However they are worded, all statements below give machine-learned estimates of the named method's results, not calculations or measurements. Some random noise has been added.

At the estimated HSE06 level, the complex binding energy (sum of the two neutral formation energies minus that of the neutral pair) for germanium containing Co at an interstitial site and Sr substituting for Ge as nearest neighbours is 1.89 eV.
The dopant segregation energy that estimated r2SCAN assigns to Hf at an interstitial site at the boundary between Si(110) and a film of TiIr (remark: an idealized interface) is -2.19 eV.
Estimated interfacial segregation energy (energy at the preferred interface site, taking the semiconductor interior as zero) for the Cr interstitial at the boundary between Si(110) and a film of RhO2 (remark: an idealized interface) (estimated r2SCAN): about -1.0 eV.
For Sn(100) bonded to rock salt-type ZrN(110) with an amount of B equivalent to 2/3 ML in between (remark: this method has passed no lab check, and failed one on pairs that react), we find the estimated r2SCAN+rVV10 relaxed separation energy per unit area to be 1.9 J/m2.
In estimated HSE06, the pair binding energy (neutral charge states, negative if unbound) associated with a single Cl interstitial in the first coordination shell of the Nb-on-Zn substitution in ZnTe is 2.9 eV.
With estimated HSE06, the interstitial trapping energy for a cluster of three In substituted next to a vacancy in Ge with one Na atom in an interstitial position attached (remark: all defects neutral) is about 1.11 eV.
The predicted defect-pair binding energy for one W atom in place of a host Zn atom as a nearest neighbour of a single C interstitial in zinc-blende ZnTe (remark: all defects neutral), using estimated HSE06, is 4.4 eV.
For a system consisting of the Cu(111)/Li2SiO3(100) (lithium metasilicate structure) interface after the addition of 5.4 C atoms per square nanometre (remark: this method failed a lab check: a work of adhesion's change between two substrates), the estimated r2SCAN+rVV10 relaxed work of separation (impurity left on the energetically preferred surface) is about 0.4 J/m².
In the case of a defect pair in tetragonal SrTiO3 with Be substituting for Sr next to a single P atom replacing Ti, the complex binding energy (sum of the two neutral formation energies minus that of the neutral pair) from estimated HSE06 is 1.0 eV.
Within the estimated r2SCAN+rVV10 approximation, the relaxed separation work for an interface holding H at 2.7 atoms per nm² between Pt(111) and β-YF3-type YF3(010) (remark: this method failed a lab check: a work of adhesion's change between two substrates) takes the value 0.5 J/m².
The best-site segregation energy (interface minus semiconductor interior) that estimated r2SCAN assigns to interstitial Cl at the plane of contact between V3Ge and Si(110) (remark: an idealized interface) is -3.3 eV.
Estimated r2SCAN+rVV10 work of adhesion (energy per area to part the interface into relaxed surfaces, leaving the impurity where the energy is lower) for the TiN(001)/rock salt-type HfC(001) interface with an amount of N equivalent to 0.60 ML (remark: this method has passed no lab check, and failed one on pairs that react): about 1.28 J/m2.
If you need the dopant segregation energy for the LaGe/Si(110) interface with the Bi-on-Si substitution (remark: an idealized interface), estimated r2SCAN gives -2.3 eV.
